Learned estimates of DFT results for possibly hypothetical materials (not calculations):

ML-r²SCAN run on ZrTiSi amorphous alloy (atomic ratio Zr:Ti:Si = 47:40:13) (remark: a learned potential made the glass) finished: formation energy relative to the pure elements = -0.1 eV atom⁻¹
ML-r²SCAN run on amorphous Ni58Fe13Co13B16 (remark: a learned potential made the glass) finished: formation energy relative to the pure elements = 0.0 eV atom⁻¹
ML-r2SCAN+rVV10 run on amorphous Al37La32Ta31 oxide (remark: a learned potential made the glass) finished: formation energy relative to the pure elements = -3.4 eV atom⁻¹
ML-r2SCAN+rVV10 run on a-Ta–Hf–Al–O (17.7 at.% Ta, 9.6 at.% Hf, 3.7 at.% Al and 69 at.% O) (remark: a learned potential made the glass) finished: formation energy relative to the pure elements = -3.2 eV atom⁻¹
ML-r2SCAN+rVV10 run on a-Si–Nb–Bi–O (17.4 at.% Si, 9.2 at.% Nb, 6.2 at.% Bi and 67.2 at.% O) (remark: a learned potential made the glass) finished: formation energy relative to the pure elements = -2.7 eV atom⁻¹
ML-r2SCAN+rVV10 run on a-TiAsSe (atomic ratio Ti:As:Se = 30:27:43) (remark: a learned potential made the glass) finished: formation energy relative to the pure elements = -0.7 eV atom⁻¹
ML-r2SCAN+rVV10 run on amorphous Si69Li13K12P6 oxide (remark: a learned potential made the glass) finished: formation energy relative to the pure elements = -2.9 eV atom⁻¹
ML-r2SCAN+rVV10 run on a-TaGePTe (atomic ratio Ta:Ge:P:Te = 9:16:54:21) (remark: a learned potential made the glass) finished: formation energy relative to the pure elements = 0.0 eV atom⁻¹
ML-r2SCAN+rVV10 run on amorphous Al86As14 oxide (remark: a learned potential made the glass) finished: formation energy relative to the pure elements = -3.0 eV atom⁻¹
ML-r2SCAN+rVV10 run on a-AsSbTe (atomic ratio As:Sb:Te = 20:71:9) (remark: a learned potential made the glass) finished: formation energy relative to the pure elements = 0.1 eV atom⁻¹
ML-r²SCAN run on a-AlSiP (atomic ratio Al:Si:P = 28:60:12) (remark: a learned potential made the glass) finished: formation energy relative to the pure elements = 0.0 eV atom⁻¹
ML-r²SCAN run on HfYSi amorphous alloy (atomic ratio Hf:Y:Si = 47:16:37) (remark: a learned potential made the glass) finished: formation energy relative to the pure elements = -0.5 eV atom⁻¹
ML-r2SCAN+rVV10 run on a-GeSbTeSe (atomic ratio Ge:Sb:Te:Se = 9:17:28:46) (remark: a learned potential made the glass) finished: formation energy relative to the pure elements = -0.1 eV atom⁻¹
ML-r2SCAN+rVV10 run on amorphous Ir87Y13 oxide (remark: a learned potential made the glass) finished: formation energy relative to the pure elements = -1.5 eV atom⁻¹
ML-r2SCAN+rVV10 run on a-Zr–Al–O–N (21.5 at.% Zr, 15.6 at.% Al, 56 at.% O and 6.9 at.% N) (remark: a learned potential made the glass) finished: formation energy relative to the pure elements = -3.2 eV atom⁻¹
ML-r2SCAN+rVV10 run on amorphous Sn74Nb20Se6 (remark: a learned potential made the glass) finished: formation energy relative to the pure elements = 0.1 eV atom⁻¹
ML-r2SCAN+rVV10 run on a-Hf–Ta–Si–O (20 at.% Hf, 6.1 at.% Ta, 6.1 at.% Si and 67.7 at.% O) (remark: a learned potential made the glass) finished: formation energy relative to the pure elements = -3.4 eV atom⁻¹
ML-r2SCAN+rVV10 run on a-Zr–Nb–Y–O (17.9 at.% Zr, 8 at.% Nb, 7.3 at.% Y and 66.8 at.% O) (remark: a learned potential made the glass) finished: formation energy relative to the pure elements = -3.5 eV atom⁻¹
ML-r2SCAN+rVV10 run on amorphous As14Ge13P4Te69 (remark: a learned potential made the glass) finished: formation energy relative to the pure elements = 0.1 eV atom⁻¹
ML-r2SCAN+rVV10 run on a-Si–Ga–O–N (27.2 at.% Si, 12.8 at.% Ga, 32.4 at.% O and 27.6 at.% N) (remark: a learned potential made the glass) finished: formation energy relative to the pure elements = -1.8 eV atom⁻¹
ML-r2SCAN+rVV10 run on amorphous Zr32Hf26Sc21Si21 oxynitride with 50% N (remark: a learned potential made the glass) finished: formation energy relative to the pure elements = -2.5 eV atom⁻¹
ML-r2SCAN+rVV10 run on a-Al–Hf–Si–O–N (24.5 at.% Al, 14.4 at.% Hf, 3.4 at.% Si, 28.9 at.% O and 28.9 at.% N) (remark: a learned potential made the glass) finished: formation energy relative to the pure elements = -2.4 eV atom⁻¹
ML-r2SCAN+rVV10 run on amorphous Sn44Sb30Zn26 oxide (remark: a learned potential made the glass) finished: formation energy relative to the pure elements = -1.7 eV atom⁻¹
ML-r2SCAN+rVV10 run on a-Si–Al–B–O–N (27.6 at.% Si, 7.4 at.% Al, 2.2 at.% B, 48.9 at.% O and 13.8 at.% N) (remark: a learned potential made the glass) finished: formation energy relative to the pure elements = -2.5 eV atom⁻¹
ML-r2SCAN+rVV10 run on a-Si–Y–Al–O–N (21.6 at.% Si, 15.3 at.% Y, 5.5 at.% Al, 24.2 at.% O and 33.4 at.% N) (remark: a learned potential made the glass) finished: formation energy relative to the pure elements = -2.2 eV atom⁻¹
ML-r²SCAN run on amorphous Fe58B33Cr9 (remark: a learned potential made the glass) finished: formation energy relative to the pure elements = 0.0 eV atom⁻¹
ML-r2SCAN+rVV10 run on a-Si–La–Sr–O–N (21.8 at.% Si, 11.9 at.% La, 7.4 at.% Sr, 38.9 at.% O and 20 at.% N) (remark: a learned potential made the glass) finished: formation energy relative to the pure elements = -2.6 eV atom⁻¹
ML-r2SCAN+rVV10 run on a-MgSbSe (atomic ratio Mg:Sb:Se = 10:77:13) (remark: a learned potential made the glass) finished: formation energy relative to the pure elements = -0.1 eV atom⁻¹
ML-r²SCAN run on NiZrTi amorphous alloy (atomic ratio Ni:Zr:Ti = 55:34:11) (remark: a learned potential made the glass) finished: formation energy relative to the pure elements = -0.3 eV atom⁻¹
ML-r²SCAN run on FeNbCoLa amorphous alloy (atomic ratio Fe:Nb:Co:La = 54:23:12:11) (remark: a learned potential made the glass) finished: formation energy relative to the pure elements = 0.2 eV atom⁻¹
ML-r2SCAN+rVV10 run on amorphous Si38La28Mn17B17 oxide (remark: a learned potential made the glass) finished: formation energy relative to the pure elements = -3.0 eV atom⁻¹
ML-r2SCAN+rVV10 run on a-Al–Ta–Hf–O (14.8 at.% Al, 12.5 at.% Ta, 6.4 at.% Hf and 66.3 at.% O) (remark: a learned potential made the glass) finished: formation energy relative to the pure elements = -3.2 eV atom⁻¹